Calculated results with some random noise added

orthorhombic Si2N2O, diffusing Al interstitials [+1] / approximate r2SCAN / migration energy (along [0 0 1]): 0.91 eV
HfSiO4, interstitially diffusing Al in the +3 charge state, zircon-type / approximate r2SCAN / kinetic barrier to long-range diffusion (along [0 0 1]): 0.47 eV
4H-SiC, interstitial Mo atoms in charge state 0 / approximate r2SCAN (remark: The lowest form's or the saddle's largest moves, in the smaller cell and then in HSE06, add up to over 0.8 Å, so HSE06's value is less sure; If the spin changes on the way, to 2 unpaired electrons, the barrier in r2SCAN could be as low as 3.34 eV) / rate-limiting migration barrier (within the (0 0 1) plane): 3.18 eV
Nb in Im-3m, vacancy-mediated In diffusion, bcc, on Nb's site, paired with a vacancy of Nb / approximate r2SCAN / migration barrier (in all three dimensions): 1.06 eV